ML estimates for real and hypothetical materials

ML-r²SCAN gives CaPt$_2$TiW [P4/nmm] an estimated band gap with SOC of 0.00 eV.